Machine-learning estimates, not calculations

According to ML-r²SCAN+rVV10, K2Pt(110) [Fm-3m] with a SrMg(100) [Pm-3m] overlayer (remark: this method failed a lab check: work of separation) has an interfacial work of separation of 1.3 J/m2. At the ML-r²SCAN+rVV10 level, Ni(110) [Fm-3m] with a Fe2B(101) [I4/mcm] overlayer shows an interfacial work of separation of 4.8 J/m2. According to ML-r²SCAN+rVV10, LiF(100) [Fm-3m] with a Co2FeSi(111) [Fm-3m] overlayer (remark: this method failed a lab check: work of separation) has an interfacial work of separation of 0.5 J/m2. According to ML-r²SCAN+rVV10, Ta2B(001) [I4/mcm] with a NbIr(100) [P4/mmm] overlayer has an interfacial work of separation of 5.8 J/m2. According to ML-r²SCAN+rVV10, YScO3(001) [Pnma] with a Hf5Si3(10-11) [P6_3/mcm] overlayer (remark: this method failed a lab check: work of separation) has an interfacial work of separation of 1.7 J/m2. At the ML-r²SCAN+rVV10 level, P4/nmm InBi(001) on R-3c GaF3(10-14) (remark: this method failed a lab check: work of separation) shows an interfacial work of separation of 0.5 J/m2. According to ML-r²SCAN+rVV10, TaN(100) [Fm-3m] with a PrCd(100) [Pm-3m] overlayer has an interfacial work of separation of 2 J/m2. According to ML-r²SCAN+rVV10, Ca(001)/HfO2(100) (polar orthorhombic hafnia type) (remark: this method failed a lab check: a work of adhesion's change between two substrates) has an interfacial work of separation of 1.5 J/m2.